Wherever a method is named below, the value is a machine-learned estimate of what it would give, not a calculation or measurement. Some random noise has been added.

The ML-estimated HSE06 data give the defect binding energy (pair and separate parts all uncharged, positive means bound) for Si on the O sublattice in the first coordination shell of an extra Ta atom between lattice sites in SnO2 as -0.65 eV.
What does ML-estimated HSE06 give for the binding energy (separated minus paired, all defects neutral) of one P atom in place of a host In atom immediately neighbouring the In vacancy in In2O3? 4.21 eV.
According to ML-estimated HSE06, the defect-pair binding energy (all species neutral, positive for attraction) for the P_Mo substitutional defect next to a single Y atom replacing Mo in MoS2 (P63/mmc) equals about 0.8 eV.
Estimated binding energy (neutral pair relative to its separate neutral parts, positive if bound) for Ti on the Ga sublattice and a single In vacancy on neighbouring sites in crystalline InGaZnO4, with Ga and Zn ordered in rows (ML-estimated HSE06): 2.67 eV.
Evaluating the defect-pair binding energy for the Ca-on-Ga substitution with Bi on the Ga sublattice as its nearest neighbour in zinc-blende GaP (remark: all defects neutral) with ML-estimated HSE06 gives about 2.2 eV.
We consider an extra Au atom between lattice sites adjacent to the Cl interstitial in wurtzite GaN, for which the ML-estimated HSE06 binding energy (energy released when two neutral defects form a neutral pair) is about 0.8 eV.
With ML-estimated HSE06, the defect binding energy (pair and separate parts all uncharged, positive means bound) for substitutional Se on the Te site and interstitial O on neighbouring sites in CdTe is about 0.3 eV.
Based on ML-estimated HSE06, the pair binding energy (neutral charge states, negative if unbound) for As on the Si sublattice in the first coordination shell of one vanadium atom in an interstitial position in hafnon, HfSiO4 is estimated at 1.19 eV.
For one Al atom in an interstitial position and Si on the Ce sublattice on neighbouring sites in fluorite CeO2, the defect-pair binding energy (all species neutral, positive for attraction) at the ML-estimated HSE06 level of theory is 3.06 eV.
The defect-pair binding energy (all species neutral, positive for attraction) that ML-estimated HSE06 assigns to a complex of substitutional W on the C site and H on a host lattice site at nearest-neighbour separation in C is 7.59 eV.
Q: What is the ML-estimated HSE06 defect-pair binding energy (all species neutral, positive for attraction) for zinc-blende ZnTe containing one B atom in place of a host Zn atom and the Bi_Te substitutional defect as nearest neighbours? A: 2.1 eV.
Checked the ML-estimated HSE06 neutral complex binding energy for the V_O defect in HfSiO4 after capturing an extra Au atom between lattice sites and got 6.6 eV.
For the binding energy (drop in energy from two distant neutral defects to one neutral pair) of the Au interstitial next to the Mn-on-In substitution in InP, ML-estimated HSE06 yields 0.5 eV.
